AlAs$_{0.875}$P$_{0.125}$/GaAs$_{0.875}$P$_{0.125}$ interface, coherently strained to (001)-oriented Ge by ML-HSE06 + SOC (remark: this method failed a lab check) -> barrier height for electrons going from the first layer to the second layer 0.0 eV